Learned estimates of DFT results.

Calculations on Ni(111)/Ti-terminated Ti2SnC(0001) with ML-r2SCAN+rVV10 (remark: this method failed a lab check) yield a W_sep of 5.26 J/m².
With ML-r2SCAN+rVV10, we obtain for Cu(111) on LiF(001) (rock salt structure) (remark: this method failed a lab check) a W_sep of 0.37 J/m².
With ML-r2SCAN+rVV10, we obtain for Cd(0001)/Zr-terminated ZrB2(0001) (remark: this method failed a lab check) a W_sep of 2.82 J/m².
Calculations on Os(0001)/TaN-terminated tungsten carbide-structured TaN(10−11) with ML-r2SCAN+rVV10 (remark: this method failed a lab check) yield a W_sep of 4.18 J/m².
Calculations on CuPd(110)/Zr-terminated CaZrO3(010) with ML-r2SCAN+rVV10 (remark: this method failed a lab check) yield a W_sep of 1.42 J/m².
With ML-r2SCAN+rVV10, we obtain for Ag(111)/YB-terminated YB2(11−21) (remark: this method failed a lab check) a W_sep of 2.14 J/m².
With ML-r2SCAN+rVV10, we obtain for Rh(001)/CaZrO3(001) (remark: this method failed a lab check) a W_sep of 1.74 J/m².
With ML-r2SCAN+rVV10, we obtain for CuPd(110)/Ta2O5(110) (remark: this method failed a lab check) a W_sep of 1.19 J/m².
Calculations on Re(0001) on KCl(110) (rock salt structure) with ML-r2SCAN+rVV10 (remark: this method failed a lab check) yield a W_sep of 0.52 J/m².
With ML-r2SCAN+rVV10, we obtain for Fe(110)/BaO(001) (remark: this method failed a lab check) a W_sep of 1.09 J/m².
Calculations on Pd(001)/TaN-terminated ε-TaN-structured TaN(11−21) with ML-r2SCAN+rVV10 (remark: this method failed a lab check) yield a W_sep of 3.64 J/m².
With ML-r2SCAN+rVV10, we obtain for CuPd(110)/CaWO4(001) (remark: this method failed a lab check) a W_sep of 0.68 J/m².